Rough figures, taken from calculations and perturbed at random.

Note on the Ir Σ11(113) grain boundary with Si substituted at the tight site: segregation energy per defect with approximate r²SCAN (Ansatz, relaxing) is about -0.3 eV.
For the second variant of the Cu Σ5(210) GB with interstitial C at site 2 and substitutional O at the large-volume site, approximate r²SCAN (Ansatz, on a learned potential's structure, mesh ang: 45) gives the segregation energy per defect as -1.22 eV.
For the segregation energy per defect of a Σ19(116) boundary in rhodium with H and S segregated to interstitial positions 1 and 3, respectively, and host atoms replaced by H at the large-volume site and P at the small-volume site, approximate r²SCAN yields about -0.5 eV.
In this work, the segregation energy per defect for the second structural variant of the Σ5(310) copper grain boundary with oxygen occupying interstice 3 at the approximate r²SCAN level is -2.1 eV.
Our approximate r²SCAN estimate of the segregation energy per defect for a 3-fold supercell of the tungsten Σ3(112) grain boundary with fluorine and silicon at interstitial positions 1 and 3, respectively, and sulfur replacing the compressed host atom is -0.66 eV.
Going by approximate r²SCAN, the segregation energy per defect for the Mo Σ13(320) GB with substitutional S at both the large-volume site and the small-volume site should be -2.2 eV.
With the approximate r²SCAN (Ansatz, relaxing) functional, the segregation energy per defect for a Σ11(113) grain boundary in Rh with S for its roomy atom works out to -1.2 eV.
Next is the W Σ3(112) grain boundary with Si substituted at the loose site, where approximate r²SCAN (VASP, on a learned potential's structure, cutoff ev: 450, mesh ang: 32, semicore: True) puts the segregation energy per defect at about 0.10 eV.
With the approximate r²SCAN (Ansatz, on a learned potential's structure, mesh ang: 32) functional, the segregation energy per defect for a (20-23) grain boundary in Ru with O in hole 1 and O in hole 2 and S for its tight atom works out to about -2.13 eV.
We consider the C-segregated Σ5(310) boundary in Cu (interstitial position 1), for which the approximate r²SCAN (Ansatz, relaxing) segregation energy per defect is about -0.16 eV.
The approximate r²SCAN (Ansatz, on a learned potential's structure, mesh ang: 32, relaxed ang: 6.5) prediction for the segregation energy per defect of a Σ13(320) CSL boundary in Mo whose spacious atomic site and crowded atomic site are both vacant is -1.79 eV.
For a system consisting of a Σ13(134) grain boundary in Rh with Si in hole 1, the approximate r²SCAN segregation energy per defect is -1.72 eV.
The approximate r²SCAN (Ansatz, on a learned potential's structure, mesh ang: 32) segregation energy per defect for the O-decorated (11-21) grain boundary of Ru (interstitial site no. 2) is -1.10 eV.
The value we adopt for the approximate r²SCAN segregation energy per defect of a Σ3(112) grain boundary in Mo with C at interstitial site 3 and substitutional S at the tight site, in a 2-fold supercell is -0.93 eV.
